# A fitted model's guesses for possibly hypothetical materials (not first-principles results)

We ran ML-DFT-r2SCAN on TlGaRh2C4S6O6 (P21) and found that its hole mass is 5.1 m_e.
We ran ML-DFT-r2SCAN on tetragonal TlBi$_{2}$O$_{4}$Cl (P4/mmm, No. 123) and found that its hole mass is 1.26 m_e.
We ran ML-r2SCAN+U on MnFeF6 (P21) and found that its hole mass is 3.22 m_e.
When orthorhombic C$_{3}$H$_{5}$TlP$_{2}$O$_{5}$ (Pnnm, No. 58) is calculated with ML-r2SCAN+rVV10, the hole mass is 3.15 m_e.
We ran ML-HSE06 with spin-orbit coupling where it matters, averaged at 300 K on monoclinic Al$_{2}$Cu$_{2}$SeS$_{3}$ (Pm, No. 6) (carriers: holes) and found that its mean hole mass in HSE06 is 0.92 mₑ.
When tetragonal Ga$_{2}$SbN (I-42d, No. 122) is calculated with ML-DFT-r2SCAN, the hole mass is 0.35 m_e.
We ran ML-r2SCAN+rVV10 on monoclinic Sb(SeO$_{3}$)F (P2$_{1}$/m, No. 11) and found that its hole mass is 2.09 m_e.
When orthorhombic RbUOBr$_{4}$ (Pbca, No. 61) is calculated with ML-r2SCAN+rVV10, the hole mass is 22.2 m_e.
When NaSbCl2F4 (P42/m) is calculated with ML-DFT-r2SCAN, the hole mass is 12.1 m_e.
When rhombohedral Ba$_{7}$Sr$_{2}$Ni$_{5}$O$_{20}$ (R-3m, No. 166) is calculated with ML-r2SCAN+U, the hole mass is 7.0 m_e.
When Y4Al6Cd5Si5N20 (P21/c) is calculated with ML-r2SCAN+rVV10, the hole mass is 2.06 m_e.
When trigonal Cs$_{6}$K$_{2}$Co$_{9}$Cu$_{2}$O$_{22}$ (P3$_{1}$21, No. 152) is calculated with ML-r2SCAN+U, the hole mass is 17.8 m_e.
When monoclinic K$_{2}$MnFeAgCl$_{8}$ (C2/c, No. 15) is calculated with ML-r2SCAN+U+rVV10, the hole mass is 3.3 m_e.
We ran ML-DFT-r2SCAN on monoclinic Zn$_{3}$Te$_{2}$S (P2$_{1}$, No. 4) and found that its hole mass is 0.62 m_e.
We ran ML-DFT-r2SCAN on rhombohedral Cs$_{4}$In$_{4}$SO$_{7}$ (R-3m, No. 166) and found that its hole mass is 3.4 m_e.
We ran ML-DFT-r2SCAN on LiMgAgSiS4 (I-4) and found that its hole mass is 2.20 m_e.
We ran ML-r2SCAN+rVV10 on triclinic C$_{24}$H$_{24}$MnN$_{6}$O$_{4}$ (P-1, No. 2) and found that its hole mass is 23.1 m_e.
We ran ML-r2SCAN+rVV10 on rhombohedral InS (R-3m, No. 166) and found that its hole mass is 0.40 m_e.
We ran ML-r2SCAN+rVV10 on monoclinic RbBa$_{2}$SbSe (P2$_{1}$/m, No. 11) and found that its hole mass is 1.70 m_e.
When trigonal CsSrPuBr$_{6}$ (P-31c, No. 163) is calculated with ML-r2SCAN+U+rVV10, the hole mass is 33 m_e.
We ran ML-DFT-r2SCAN on monoclinic Gd$_{3}$ReO$_{8}$ (P2$_{1}$/c, No. 14) and found that its hole mass is 6.9 m_e.
We ran ML-r2SCAN+rVV10 on cubic K$_{8}$HfSb$_{4}$ (Fd-3m, No. 227) and found that its hole mass is 4.4 m_e.
When AlHfTaO6 (P21/c) is calculated with ML-r2SCAN+U, the hole mass is 3.03 m_e.
When monoclinic BeBON (P2$_{1}$/c, No. 14) is calculated with ML-DFT-r2SCAN, the hole mass is 1.39 m_e.